Estimates, from a fitted model

For each compound: ML-estimated band gap [eV]; ML-estimated compression modulus [GPa]; ML-estimated energy of formation [eV/atom]; ML-estimated highest optical phonon frequency [cm⁻¹]
Sb0.2Bi0.8I3, 1.75, 12, -0.36, 165
Si2FeN2O2 (space group C2/m), 2.98, 150, -1.83, 1134
Ba2.76Sr0.24TeO6, 3.93, 100, -2.61, 714
LuTlTe2 (space group R-3m), 1.01, 34, -1.09, 136
Sb2Te2.25S0.75, 0.43, 38, -0.17, 201
FeSi0.6Ge0.4O3, 3.09, 120, -2.20, 1009
F2 Hg1 N4 O6, 3.36, 13, -0.32, 1653
Ca6 In2 O13 Si2, 4.94, 120, -3.06, 885